# A fitted model's guesses for possibly hypothetical materials (not simulated directly)

Compound, Symmetry, Theory, Heat of formation [eV atom⁻¹]
CaMg4Zn2, Cmmm, ML-DFT-r2SCAN, -0.11
Au2InAlTe4, I-4, ML-r²SCAN+rVV10, -0.27
SrRu(GaO3)2, R-3, ML-DFT-r2SCAN, -2.01
Ca3NiRu2O9, P-1, ML-r²SCAN+U, -2.12